Rough figures, taken from calculations and perturbed at random.

If approximate HSE06 is used for Ar_i migration in wurtzite zinc monoxide (neutral charge state), the resulting migration barrier (within the (0 0 1) plane) is about 0.73 eV.
For diffusion of Mg-site Be via Mg vacancies in rock-salt magnesium monoxide (2- charge state), approximate r2SCAN gives the migration barrier (in all three dimensions) as 2.18 eV.
For diffusion of Ti-site Mg via Ti vacancies in anatase titanium(IV) oxide (6- charge state) (remark: The guest and the vacancy have formal charges of one sign, so they may repel, and be kept together only by the definition), the migration barrier (along [0 1 0]) at the approximate HSE06 level of theory is about 2.72 eV.
The approximate HSE06 migration barrier (in all three dimensions) for C_i migration in bixbyite yttrium sesquioxide (4+ charge state) is 1.9 eV.
Going by approximate r2SCAN, the migration barrier (along [0 1 0]) for N migration by the interstitial mechanism in Ga2O3 (C2/m, β-phase, charge +3) should be about 0.68 eV.
Density functional theory with approximate r2SCAN puts the migration barrier (in all three dimensions) for Ru migration by the vacancy mechanism in Nb (Im-3m, bcc, on Nb's site, paired with a vacancy of Nb) at about 1.7 eV.
The entry for diffusion of N-site P via N vacancies in β-trisilicon tetranitride (1+ charge state) (remark: At the highest saddle the closed shell isn't the lowest electronic state) records the approximate HSE06 migration barrier (along [0 0 1]) as 5.09 eV.
Approximate r2SCAN puts the migration barrier (in all three dimensions) for diffusion of C-site Sb via C vacancies in diamond-cubic carbon (1- charge state) (remark: r2SCAN's barrier changed by -0.91 eV from the smaller supercell to the larger, so it may not be converged in the cell's size) at about 10.2 eV.
Estimated migration barrier (in all three dimensions) for Pd_i migration in anatase titanium(IV) oxide (2+ charge state) (approximate HSE06): about 1.54 eV.
In approximate r2SCAN, the migration barrier (within the (0 0 1) plane) associated with S_i migration in hexagonal lanthanum sesquioxide (2- charge state) (remark: In r2SCAN a form with the displaced host atom further from the guest, or the host further rearranged, lies up to 1.2 eV below the lowest compact form; The lowest form's or the saddle's largest moves, in the smaller cell and then in HSE06, add up to over 0.8 Å, so HSE06's value is less sure) is about 1.10 eV.
Within the approximate r2SCAN approximation, the migration barrier (within the (0 0 1) plane) for Mn_i migration in hexagonal boron nitride (2+ charge state, unpaired electrons: 5) takes the value 1.0 eV.
Approximate HSE06 predicts the migration barrier (in all three dimensions) for N_i migration in zinc-blende gallium(III) antimonide (1- charge state) (remark: r2SCAN's barrier changed by -0.35 eV from the smaller supercell to the larger, so it may not be converged in the cell's size; The final single points moved r2SCAN's barrier by +0.31 eV, so it depends on the k-points, or on which electronic state a run finds) to be about 0.81 eV.
Note that the approximate r2SCAN migration barrier (along [0 1 0]) for Ru_i migration in orthorhombic yttrium(III) fluoride (1+ charge state, unpaired electrons: 1) is 1.46 eV.
